A fitted model's guesses for possibly hypothetical materials (not calculations).

Crystal; Symmetry; Theory; Result
Nd3TaGa3Si4Rh4; P4/mmm; ML-r2SCAN; density of states at the Fermi level 0.421 per eV per atom
CAsO3; C2/m; ML-r2SCAN; net magnetization 0.000 Bohr magnetons per atom
rubidium nickel tribromide; P6_3/mmc; ML-r2SCAN+U+rVV10 shifted to the HSE06 gap; α at 589 nm (direct transitions only) 0.0 per μm
intermetallic Sr2CuAl3; Pmm2; ML-r2SCAN; interband imaginary permittivity ε″ at 5 eV 4.43